# Values estimated by a neural network for known or invented materials

We ran ML-r2SCAN shifted to the HSE06 gap on Lu3O2F5 (Pnma) and found that its efficiency of an ideal solar cell 0.5 μm thick by direct absorption is 0 %.